Sr2AcInTe5 in Cmc21 was studied in ML-r2SCAN+rVV10, where its estimated hydrostatic deformation potential of the lowest direct gap (dE/d ln V) equals 0.25 eV.

Within ML-r2SCAN+rVV10, Ba6Te3P8O20 in P4/nmm is found to have a density-of-states mass of conduction electrons of 2.54 mₑ.